Machine-learning estimates, not calculations

We ran ML-r2SCAN+rVV10 on a film of ScPd₃ (110) (Pm3̄m) on copper disulfide (110) (Pa3̄) and found that its separation work is 3.21 J/m². When Fm-3m NbC(100) on Fm-3m ScN(100) is calculated with ML-r2SCAN+rVV10 (remark: this method failed a lab check: work of separation), the separation work is 3.29 J/m². When a film of HoHg (100) (Pm3̄m) on SrZnF₄ (001) (I4₁/a) is calculated with ML-r2SCAN+rVV10 (remark: this method failed a lab check: work of separation), the separation work is 2.4 J/m². We ran ML-r2SCAN+rVV10 on a film of MgAu (111) (Pm3̄m) on MgPd (110) (Pm3̄m) and found that its separation work is 2.1 J/m². We ran ML-r2SCAN+rVV10 on a film of Hf₃AlN (021) (Cmcm) on calcium (110) (Fm3̄m) and found that its separation work is 1.87 J/m². We ran ML-r2SCAN+rVV10 on a film of gallium arsenide (110) (F4̄3m) on silver indium oxide (011̄2) (R3̄m) and found that its separation work is 0.72 J/m². When a film of indium antimonide (100) (F4̄3m) on potassium selenide (111) (Fm3̄m) is calculated with ML-r2SCAN+rVV10, the separation work is 0.46 J/m². When a film of ditantalum boride (001) (I4/mcm) on calcium hydride iodide (001) (P4/nmm) is calculated with ML-r2SCAN+rVV10 (remark: this method failed a lab check: work of separation), the separation work is 0.41 J/m². We ran ML-r2SCAN+rVV10 on a film of tungsten (110) (Pm3̄n) on trimolybdenum silicide (110) (Pm3̄n) and found that its separation work is 7.2 J/m². When titanium (0001) on top of sodium chloride (001) is calculated with ML-r2SCAN+rVV10 (remark: this method failed a lab check: a work of adhesion's change between two substrates), the ideal work of separation (W_sep) is 0.55 J/m². When a film of Ti₈C₅ (011̄2) (R3̄m) on titanium nitride (100) (Fm3̄m) is calculated with ML-r2SCAN+rVV10, the separation work is 4.27 J/m². When a film of titanium aluminum carbide 312 (0001) (P6₃/mmc) on ruthenium dioxide (101) (P4₂/mnm) is calculated with ML-r2SCAN+rVV10, the separation work is 5.6 J/m².